# Approximate values from a learned model (not first-principles results)

Q: What does ML-r²SCAN shifted to the HSE06 gap give for CaGeCl6 [R-3]?
A: The onset of direct absorption at 1 per μm is 4.36 eV.

Q: What does ML-r²SCAN shifted to the HSE06 gap give for Na5ErW4O16 [#13]?
A: The onset of direct absorption at 1 per μm is 5.69 eV.

Task: estimate the ML-r²SCAN+U shifted to the HSE06 gap result for Eu(BF4)F [C2/c].
Answer: onset of direct absorption at 1 per μm 4.08 eV

Q: What does ML-r²SCAN+rVV10 shifted to the HSE06 gap give for C20H20RhCl6N4P [#82]?
A: The onset of direct absorption at 1 per μm is 3.59 eV.

Q: What does ML-r²SCAN+rVV10 shifted to the HSE06 gap give for B10H10N4PtS4 [#2]?
A: The onset of direct absorption at 1 per μm is 2.20 eV.

Task: estimate the ML-r²SCAN+U shifted to the HSE06 gap result for RbMnPO4 [P21].
Answer: onset of direct absorption at 1 per μm 5.63 eV

Q: What does ML-r²SCAN shifted to the HSE06 gap with spin–orbit coupling give for WB2O6 [#15]?
A: The onset of direct absorption at 1 per μm is 4.06 eV.

Q: What does ML-r²SCAN+U shifted to the HSE06 gap give for Rb2NaMnCl8 [#2]?
A: The onset of direct absorption at 1 per μm is 1.02 eV.